Machine-learning estimates, not calculations

Within surrogate r2SCAN meta-GGA, H$_{i}$ diffusion in AlLaO$_3$ in R$\bar{3}$c, rhombohedral (rhombohedral, 1- charge state) is found to have a migration barrier of 1 eV.
Within ML-estimated HSE06 hybrid DFT, Cr$_{i}$ diffusion in GeO$_2$ in P4$_2$/mnm, tetragonal (rutile, 1+ charge state) is found to have a migration barrier of 0.57 eV.
Within ML-predicted HSE06 hybrid DFT, Vac$_{P}$-mediated N$_{P}$ diffusion in GaP in F$\bar{4}$3m, cubic (zinc-blende, 1+ charge state) is found to have a migration barrier of 2.81 eV.
Vac$_{O}$-mediated C$_{O}$ diffusion in In$_2$O$_3$ in Ia$\bar{3}$, cubic (bixbyite, 2- charge state) was studied in ML-estimated r2SCAN meta-GGA, where its migration barrier equals 2.55 eV.
Within ML-estimated HSE06 hybrid DFT, Vac$_{Mg}$-mediated Re$_{Mg}$ diffusion in MgO in Fm$\bar{3}$m, cubic (rock-salt, 2- charge state) is found to have a migration barrier of 2.64 eV.
Within ML-r2SCAN meta-GGA, Vac$_{Si}$-mediated S$_{Si}$ diffusion in SiC in F$\bar{4}$3m, cubic (3C, 2+ charge state) is found to have a migration barrier of 6.21 eV.
Within ML-estimated r2SCAN meta-GGA, H$_{i}$ diffusion in ZnTe in F$\bar{4}$3m, cubic (zinc-blende, 1+ charge state) is found to have a migration barrier of 0.48 eV.
Fe$_{i}$ diffusion in HfO$_2$ in Pca2$_1$, orthorhombic (polar orthorhombic, neutral charge state) was studied in ML-estimated r2SCAN meta-GGA, where its migration barrier equals 1.58 eV.
Mn$_{i}$ diffusion in HfSiO$_4$ in I4$_1$/amd, tetragonal (zircon-type, 2+ charge state) was studied in surrogate r2SCAN meta-GGA, where its migration barrier equals 0.34 eV.
N migration by the interstitial mechanism in Cu2O in Pn-3m (cuprite, charge +3) was studied in estimated HSE06 hybrid DFT, where its migration barrier equals 1.06 eV.
Br$_{i}$ diffusion in SnO in P4/nmm, tetragonal (tetragonal, 1- charge state) was studied in ML-predicted r2SCAN meta-GGA, where its migration barrier equals 0.23 eV.
Within surrogate HSE06 hybrid DFT, Pd$_{i}$ diffusion in ZnO in P6$_3$mc, hexagonal (wurtzite, 3+ charge state) is found to have a migration barrier of 0.96 eV.
Within surrogate r2SCAN meta-GGA, B migration by the interstitial mechanism in SiO2 in P3221 (α-quartz, charge +1) is found to have a migration barrier of 1.5 eV.
I migration by the interstitial mechanism in BAs in F-43m (zinc-blende, charge +1) was studied in surrogate r2SCAN meta-GGA, where its migration barrier equals 1.85 eV.
Vac$_{C}$-mediated Se$_{C}$ diffusion in C in Fd$\bar{3}$m, cubic (diamond-cubic, 2- charge state) was studied in ML-predicted r2SCAN meta-GGA, where its migration barrier equals 8.43 eV.
Be$_{i}$ diffusion in SiGe in F$\bar{4}$3m, cubic (ordered zinc-blende, neutral charge state) was studied in ML-predicted r2SCAN meta-GGA, where its migration barrier equals 0.7 eV.